Estimated by a model fitted to DFT

| Crystal | Theory | Remark | Work of separation (WoS) [J/m²] |
|---|---|---|---|
| Fm-3m Co2MnSn(110) on Imma NiFe2O4(100) [spinel (110)] | estimated r2SCAN+rVV10 | this method failed a lab check: work of separation | 2.22 |
| film of tetragonal Cr$_{5}$B$_{3}$(112) on hexagonal Tc(10$\bar{1}$1) | estimated r2SCAN+rVV10 | - | 5.77 |
| I4/mmm TiAl3(101) on Fd-3m LuIr2(111) | estimated r2SCAN+rVV10 | - | 4.5 |
| film of rhombohedral As(0001) on hexagonal TaS$_{2}$(0001) | estimated r2SCAN+rVV10 | - | 0.41 |
| film of orthorhombic ZrPtGe(100) on cubic HfO$_{2}$(110) | estimated r2SCAN+rVV10 | this method failed a lab check: work of separation | 2.85 |
| film of hexagonal TaB$_{2}$(10$\bar{1}$1) on rhombohedral RbTbSe$_{2}$(11$\bar{2}$0) | estimated r2SCAN+rVV10 | this method failed a lab check: work of separation | 0.86 |
| Pm-3m KMgH3(100) on Fm-3m CaF2(110) | estimated r2SCAN+rVV10 | - | 0.56 |
| film of hexagonal NiAs(10$\bar{1}$0) on tetragonal TaAs(001) | estimated r2SCAN+rVV10 | - | 3.1 |